Task: estimate the ML-r2SCAN+rVV10 with HSE06 band edges result for arsenene monolayer in contact with TaC(100) (remark: this method failed a lab check).
Answer: electron injection barrier 0.29 eV

Q: What does ML-r2SCAN+rVV10 with HSE06 band edges give for PtS2 monolayer in contact with Sb(0001) (remark: this method failed a lab check)?
A: The electron injection barrier is 0.45 eV.